Surrogate-model predictions

| Crystal | Method | Remark | Result |
|---|---|---|---|
| Fd-3m LuIr2(110) on P63/mmc LiO(11-20) | ML-estimated r2SCAN+rVV10 | this method failed a lab check: work of separation | interface separation energy 3.88 J/m^2 |
| wurtzite-derived Mg₂PN₃(100) on tetragonal CdSnAs₂(110) | ML-estimated r2SCAN+rVV10 | - | interface separation energy 0.58 J/m^2 |
| cubic RbI(100) on SiO₂(100) [P4₁2₁2] | ML-estimated r2SCAN+rVV10 | - | interface separation energy 1.07 J/m^2 |
| P63/mmc Ti(10-10) on C2/m Hf2Te(001) | ML-estimated r2SCAN+rVV10 | - | interface separation energy 2.55 J/m^2 |
| C15 MgCu₂(111) on rhombohedral B₁₃C₂(0001) | ML-estimated r2SCAN+rVV10 | - | interface separation energy 3.32 J/m^2 |
| cubic LaH₂(110) on palmierite-type Ba₃V₂O₈(0001) | ML-estimated r2SCAN+rVV10 | this method failed a lab check: work of separation | interface separation energy 0.63 J/m^2 |
| cubic V₃Si(100) on SiO₂(100) [I4̄2d] | ML-estimated r2SCAN+rVV10 | this method failed a lab check: work of separation | interface separation energy 2.43 J/m^2 |
| bcc Ta(100) on tetragonal FePd(101) | ML-estimated r2SCAN+rVV10 | - | interface separation energy 3.97 J/m^2 |
| Fm-3m Cs2PtCl6(100) on Fm-3m Cs2PbCl6(100) | ML-estimated r2SCAN+rVV10 | - | interface separation energy 0.48 J/m^2 |
| Fm-3m La(100) on Pm-3m MgPd(111) | ML-estimated r2SCAN+rVV10 | - | interface separation energy 2.99 J/m^2 |
| tetragonal CoPt(100) on half-Heusler TaRuSb(110) | ML-estimated r2SCAN+rVV10 | this method failed a lab check: work of separation | interface separation energy 3.81 J/m^2 |
| Cr(110)/Ta-terminated TaB₂(0001) stack | ML-estimated r2SCAN+rVV10 | this method has passed no lab check, and failed one on pairs that react | work of interfacial separation per unit area 5.01 J/m^2 |
| P-31m Ta2N(11-2-1) on C2/m TaSb2(20-1) | ML-estimated r2SCAN+rVV10 | - | interface separation energy 2.54 J/m^2 |
| P63/mmc CuS(0001) on Cmc21 Rb2Se3(110) | ML-estimated r2SCAN+rVV10 | this method failed a lab check: work of separation | interface separation energy 0.48 J/m^2 |
| rhombohedral SnSb₂Te₄(0001) on orthorhombic AlTaO₄(001) | ML-estimated r2SCAN+rVV10 | - | interface separation energy 0.27 J/m^2 |
| tetragonal NbAs(101) on fcc Au(110) | ML-estimated r2SCAN+rVV10 | - | interface separation energy 2.51 J/m^2 |